Estimated by a model fitted to DFT

Q: What does estimated r2SCAN+rVV10 give for Fm-3m Pd(100) on P6/mmm NdGa2(10-12)?
A: The work of separation W_sep is 3.84 J/m².

Q: What does estimated r2SCAN+rVV10 give for a hexagonal zinc(10-10)/cubic TbHg(111) stack?
A: The work of separation W_sep is 2.01 J/m².

Q: What does estimated r2SCAN+rVV10 give for a hexagonal LaCu2(10-11)/cubic thorium mononitride (111) stack?
A: The work of separation W_sep is 2.13 J/m².

Q: What does estimated r2SCAN+rVV10 give for a D03 LaMg3(100)/monoclinic calcium orthovanadate (100) stack (remark: this method failed a lab check: work of separation)?
A: The work of separation W_sep is 1.25 J/m².

Q: What does estimated r2SCAN+rVV10 give for a cubic Pd16S7(110)/tetragonal mercuric iodide (001) stack (remark: this method failed a lab check: work of separation)?
A: The work of separation W_sep is 1.15 J/m².

Q: What does estimated r2SCAN+rVV10 give for a hexagonal close-packed osmium(0001)/rhombohedral PdCoO2(01-12) stack?
A: The work of separation W_sep is 3.07 J/m².

Task: estimate the estimated r2SCAN+rVV10 result for a tetragonal silver gallium sulfide (101)/tetragonal K2MgH4(001) stack.
Answer: work of separation W_sep 0.53 J/m²

Q: What does estimated r2SCAN+rVV10 give for an orthorhombic calcium chloride (100)/rhombohedral RbDyS2(11-20) stack?
A: The work of separation W_sep is 0.57 J/m².

Q: What does estimated r2SCAN+rVV10 give for a high-temperature barium metasilicate (001)/rhombohedral lithium cobalt oxide (10-14) stack?
A: The work of separation W_sep is 0.99 J/m².

Task: estimate the estimated r2SCAN+rVV10 result for a trigonal platinum diselenide (0001)/hexagonal Ta2GaC(0001) stack.
Answer: work of separation W_sep 2.42 J/m²

Q: What does estimated r2SCAN+rVV10 give for a cubic TiW(100) [bcc (100)]/silicon carbide (111)A (F-43m) stack (remark: this method failed a lab check: work of separation)?
A: The work of separation W_sep is 5.24 J/m².

Task: estimate the estimated r2SCAN+rVV10 result for Fm-3m HfC(100) on I-4 Cu2ZnSnS4(001) (remark: this method failed a lab check: work of separation).
Answer: work of separation W_sep 1.44 J/m²

Task: estimate the estimated r2SCAN+rVV10 result for P6/mmm LaZn5(0001) on R-3m PdCoO2(01-15).
Answer: work of separation W_sep 3 J/m²

Task: estimate the estimated r2SCAN+rVV10 result for an orthorhombic cadmium diphosphide (100)/orthorhombic indium phosphate (011) stack.
Answer: work of separation W_sep 0.82 J/m²

Q: What does estimated r2SCAN+rVV10 give for an orthorhombic diniobium carbide (201)/cubic TiRu(100) stack?
A: The work of separation W_sep is 5.23 J/m².

Task: estimate the estimated r2SCAN+rVV10 result for a cubic titanium nitride (100)/hexagonal Zr3Al3C5(0001) stack.
Answer: work of separation W_sep 1.83 J/m²

Task: estimate the estimated r2SCAN+rVV10 result for a hexagonal vanadium diboride (10-12)/L21 Co2MnSn(100) stack.
Answer: work of separation W_sep 5.02 J/m²

Q: What does estimated r2SCAN+rVV10 give for an orthorhombic Y3TaO7(010)/α-B6O(01-12) stack?
A: The work of separation W_sep is 1.42 J/m².

Q: What does estimated r2SCAN+rVV10 give for a cubic hafnium nitride (100)/rhombohedral RbNdSe2(10-14) stack (remark: this method failed a lab check: work of separation)?
A: The work of separation W_sep is 0.96 J/m².

Q: What does estimated r2SCAN+rVV10 give for a cubic iridium(111)/cubic Co2MnGa(111) stack?
A: The work of separation W_sep is 5.39 J/m².

Task: estimate the estimated r2SCAN+rVV10 result for Pbcn V2C(010) on Imm2 SrSi6N8(100) (remark: this method failed a lab check: work of separation).
Answer: work of separation W_sep 3.82 J/m²

Task: estimate the estimated r2SCAN+rVV10 result for a bct indium(101)/trigonal silicon ditelluride (0001) stack.
Answer: work of separation W_sep 0.66 J/m²

Task: estimate the estimated r2SCAN+rVV10 result for a cubic LaZn(110)/tetragonal Hf2Ge(112) stack.
Answer: work of separation W_sep 2.64 J/m²

Task: estimate the estimated r2SCAN+rVV10 result for a face-centered cubic platinum(100)/rhombohedral RbYS2(0001) stack (remark: this method failed a lab check: work of separation).
Answer: work of separation W_sep 0.48 J/m²

Q: What does estimated r2SCAN+rVV10 give for P-62m Pd2Ge(11-21) on Fd-3m TiW(110) [bcc (110)]?
A: The work of separation W_sep is 3.97 J/m².

Q: What does estimated r2SCAN+rVV10 give for a rhombohedral barium hexafluorotitanate (10-10)/β-CdUO4(010) stack?
A: The work of separation W_sep is 0.45 J/m².

Task: estimate the estimated r2SCAN+rVV10 result for a titanium dioxide (101) (P42/mnm)/tetragonal magnesium hydride (101) stack.
Answer: work of separation W_sep 2.2 J/m²

Q: What does estimated r2SCAN+rVV10 give for a marcasite-type nickel diantimonide (101)/face-centered cubic silver(100) stack?
A: The work of separation W_sep is 1.57 J/m².

Task: estimate the estimated r2SCAN+rVV10 result for a tetragonal niobium phosphide (103)/tetragonal molybdenum disilicide (110) stack.
Answer: work of separation W_sep 2.66 J/m²

Q: What does estimated r2SCAN+rVV10 give for a tetragonal copper gallium sulfide (110)/t-ZrO2(100) stack?
A: The work of separation W_sep is 1.32 J/m².

Task: estimate the estimated r2SCAN+rVV10 result for a cubic CoGa(110)/orthorhombic Ag2BaSnS4(100) stack (remark: this method failed a lab check: work of separation).
Answer: work of separation W_sep 1.23 J/m²

Q: What does estimated r2SCAN+rVV10 give for a cubic cesium hydride (100)/ferroelectric orthorhombic hafnium oxide (100) stack?
A: The work of separation W_sep is 0.7 J/m².